crystal, space group, system, method, remark, result
P4/mmm BaNb7O9(001) on I41/a BaWO4(001), -, -, ML-r²SCAN+rVV10, this method failed a lab check, W_sep 1.02 J/m^2
Li6Lu(BO3)3, P21/c, V on Lu's site, ML-r²SCAN with HSE06 band edges, further charges may be stable, trap level E_t − E_v (0/1−) 4.62 eV
K4Nb2Si8O23, "P-1, #2", arsenic dopant on a silicon site, ML-DD-RSH-CAM, further charges may be stable, trap level E_t − E_v (0/1−) 6.43 eV
amorphous Ge8Sb10Se62Te20, -, -, ML-r²SCAN+rVV10, a learned potential made the glass, ΔE_form -0.04 eV atom⁻¹